Rough figures, taken from calculations and perturbed at random.

Going by approximate HSE06, the (0/-) acceptor level below the conduction band for the hafnium–germanium complex (HfAl–GeAl) in wurtzite AlN (P6_3mc, hexagonal) should be about 0.8 eV.
The interfacial segregation energy (Si bulk reference) obtained with approximate r2SCAN for Se incorporated on Ge or Si sites at the boundary between the Si0.5Ge0.5 layer and the underlying Si(110) (0.6×10¹⁴ per cm²) (remark: the alloy is an ordered stand-in) is -0.11 eV.
We report the approximate HSE06 dopant energy at the interface relative to that in bulk In0.5Ga0.5As for an interfacial Sc impurity occupying the Al, Ga or In site in the In0.5Al0.5As-on-In0.5Ga0.5As(001) heterostructure (1.44×10¹⁴ per cm²) as -0.10 eV.
The energy barrier for three-dimensional migration that approximate r2SCAN assigns to Si migration by the interstitial mechanism in ZnSe (F-43m, zinc-blende, charge 0) is about 0.5 eV.
Method: approximate r2SCAN; property: intergranular segregation free energy; structure: Ta-doped Al at 650 K; value: -0.24 eV.
Entry for AlSb0.0625As0.9375/Ga0.25Al0.75As on GaAs(001): approximate HSE06+SOC band offset VBM(AlAs0.9375Sb0.0625) − VBM(Al0.75Ga0.25As) = 0.00 eV.
For the Q (diffusion) for vacancy-assisted diffusion of substitutional germanium on ruthenium sites in hcp Ru (P6_3/mmc, hexagonal), the approximate r2SCAN value is about 4.23 eV.
What does approximate r2SCAN (VASP, relaxed) give for the electron injection barrier shift of In for Si in plane 3 (site 2, with 4 Si as neighbours) at a contact of amorphous Ti0.50Si0.50 on Si, sample 3? about 0.3 eV.
The approximate r2SCAN+rVV10 with HSE06 band edges number for the band offset VBM(ZnGeO3) − VBM(Ge2As2Te5) of a rhombohedral ZnGeO3(0001)/trigonal Ge2As2Te5(0001) junction is about -1.6 eV.
Estimated lowest energy found at a separation of 4.3 Å relative to the nearest-neighbor pair (charge state +1) for the vacancy–zinc complex (VO–ZnIn) in c-In2O3 (approximate r2SCAN): 0.78 eV.
If you need the band offset VBM(In0.5625Al0.3125Ga0.125P) − VBM(In0.8125Ga0.1875P) for In0.5625Al0.3125Ga0.125P/Ga0.1875In0.8125P on In0.5625Al0.4375P(001), approximate HSE06+SOC gives -0.3 eV.
Based on approximate HSE06, the (+/0) donor level above the valence band for Li on Ga's site next to Zn on Ga's site in wurtzite GaN (P63mc) (remark: the host may rearrange around Li_Ga–Zn_Ga(+1); a lower state of Li_Ga–Zn_Ga(+1) may be missing; the host may rearrange around Li_Ga–Zn_Ga(0)) is estimated at about 0.15 eV.
[approximate r2SCAN] The vacancy formation energy (VFE) for vacancy-assisted diffusion of substitutional zirconium on tantalum sites in bcc Ta (Im-3m, cubic) is about 2.7 eV.
Our approximate r2SCAN estimate of the max. ETS over solute jumps for vacancy-assisted diffusion of substitutional palladium on nickel sites in fcc Ni (Fm-3m, cubic) is 1.2 eV.
